| formula | method | remark | Schottky barrier Φn [eV] |
|---|---|---|---|
| V6Si5 (110) (Ibam)/TiP2S6 (110) (Fdd2) stack | ML-r²SCAN+rVV10 with HSE06 band edges | this method failed a lab check | 0.6 |
| Cu (110) (Fm-3m)/Sr3GeO (100) (Pnma) stack | ML-r²SCAN+rVV10 with HSE06 band edges | this method failed a lab check | 0.7 |
| ScAl3 (110) (Pm-3m)/MoS2 (0001) (P6_3/mmc) stack | ML-r²SCAN+rVV10 with HSE06 band edges | this method failed a lab check | 0.5 |
| TiN (100) (Fm-3m)/LaSF (001) (P4/nmm) stack | ML-r²SCAN+rVV10 with HSE06 band edges | this method failed a lab check | -0.3 |
| Sn (100) (I4_1/amd)/Li2CeP2 (0001) (P-3m1) stack | ML-r²SCAN+rVV10 with HSE06 band edges | this method failed a lab check | 0.5 |
| Au (111) (Fm-3m)/NaO (0001) (P-62m) stack | ML-r²SCAN+rVV10 with HSE06 band edges | this method failed a lab check | 2.8 |
| CoSi2 (111) (Fm-3m)/CsAuCl3 (001) (I4/mmm) stack | ML-r²SCAN+rVV10 with HSE06 band edges | this method failed a lab check | 0.5 |
| BaAg5 (11-21) (P6/mmm)/Ga2O3 (100) (C2/m) stack | ML-r²SCAN+rVV10 with HSE06 band edges | this method failed a lab check | 0.1 |
| Mo (100) (Im-3m)/CdZnTe2 (100) (P-4m2) [zincblende (110)] stack | ML-r²SCAN+rVV10 with HSE06 band edges | this method failed a lab check | 0.5 |
| Y2C (10-14) (R-3m)/LuPO4 (110) (I4_1/amd) stack | ML-r²SCAN+rVV10 with HSE06 band edges | this method failed a lab check | 2.2 |
| SrPd2 (111) (Fd-3m)/Nd2O3 (0001) (P-3m1) stack | ML-r²SCAN+rVV10 with HSE06 band edges | this method failed a lab check; 4f levels left out | 1.6 |
| CoSi2 (110) (Fm-3m)/Sr3GaN3 (0001) (P6_3/m) stack | ML-r²SCAN+rVV10 with HSE06 band edges | this method failed a lab check | -0.4 |
| Pnma PtSi(011) on Pnma SrGd2O4(001) | ML-r²SCAN+rVV10 with HSE06 band edges | this method failed a lab check; 4f levels left out | 1.6 |
| LaNi2 (110) (Fd-3m)/Cu3TaS4 (110) (P-43m) stack | ML-r²SCAN+rVV10 with HSE06 band edges | this method failed a lab check | 0.9 |
| Pt2Si (100) (I4/mmm)/BaSnO3 (110) (Pm-3m) stack, coincidence cell 2 | ML-r²SCAN+rVV10 with HSE06 band edges | this method failed a lab check | -0.2 |
| PtAl (100) (P2_13)/AlN (11-20) (P6_3mc) stack | ML-r²SCAN+rVV10 with HSE06 band edges | this method failed a lab check | 3.0 |
| I41md TaP(101) on R-3c CaCO3(10-14) | ML-r²SCAN+rVV10 with HSE06 band edges | this method failed a lab check | 3.2 |
| La (0001) (P6_3/mmc)/SiC2N4 (111) (Pn-3m) stack | ML-r²SCAN+rVV10 with HSE06 band edges | this method failed a lab check | 1.9 |
| ScPt3 (100) (Pm-3m)/OsAl2 (101) (I4/mmm) stack | ML-r²SCAN+rVV10 with HSE06 band edges | this method failed a lab check | 0.9 |
| LaBi (100) (Fm-3m)/CsN3 (100) (I4/mcm) stack | ML-r²SCAN+rVV10 with HSE06 band edges | this method failed a lab check | 1.6 |
| VIr3 (100) (Pm-3m)/MgS (100) (Fm-3m) stack | ML-r²SCAN+rVV10 with HSE06 band edges | this method failed a lab check | 0.7 |
| NbAs2 (001) (C2/m)/AlP (111)A (F-43m) stack | ML-r²SCAN+rVV10 with HSE06 band edges | this method failed a lab check | 0.8 |
| PdCoO2 (01-12) (R-3m)/BaS (100) (Fm-3m) stack, coincidence cell 2 | ML-r²SCAN+rVV10 with HSE06 band edges | this method failed a lab check | 1.6 |
| TaP (101) (I4_1md)/BaSe3 (001) (P-42_1m) stack | ML-r²SCAN+rVV10 with HSE06 band edges | this method failed a lab check | 0.6 |
| MoP (0001) (P-6m2)/SrMnO3 (111) (Pm-3m) stack | ML-r²SCAN+rVV10 with HSE06 band edges | this method failed a lab check | 0.2 |
| P42/mnm RuO2(110) on P21/c Pb2O3(10-1) | ML-r²SCAN+rVV10 with HSE06 band edges | this method failed a lab check | 0.5 |
| P63/mmc Er(0001) on Pmc21 AlGaN2(010) [wurtzite (10-10)] | ML-r²SCAN+rVV10 with HSE06 band edges | this method failed a lab check; 4f levels left out | 1.7 |
| P4/nmm ZrSiSe(001) on I-42m Cu2CdGeTe4(001) | ML-r²SCAN+rVV10 with HSE06 band edges | this method failed a lab check | 0.4 |
| P-31c Ti3O(10-10) on Fm-3m BaF2(110) | ML-r²SCAN+rVV10 with HSE06 band edges | this method failed a lab check | 1.4 |
| Ti2AlN (0001) (P6_3/mmc)/BeS (110) (F-43m) stack | ML-r²SCAN+rVV10 with HSE06 band edges | this method failed a lab check | 1.0 |
| Mo5Si3 (110) (I4/mcm)/CaO (100) (Fm-3m) stack | ML-r²SCAN+rVV10 with HSE06 band edges | this method failed a lab check | 1.8 |
| PrMg2 (111) (Fd-3m)/In2S3 (001) (I4_1/amd) stack | ML-r²SCAN+rVV10 with HSE06 band edges | this method failed a lab check; 4f levels left out | -0.1 |